Estimated by a model fitted to DFT

At the estimated HSE level, K on Hf's site next to interstitial Cu in monoclinic HfO2 (P21/c) (remark: shallow levels aren't counted) shows a (-2/-4) transition level below the conduction band of 0.31 eV.